Machine-learning estimates, not calculations

With ML-r²SCAN+rVV10, we obtain for Al (111) bonded to LiGaO2 (100) (remark: this method failed a lab check: a work of adhesion's change between two substrates) a W_sep of 1.92 J/m².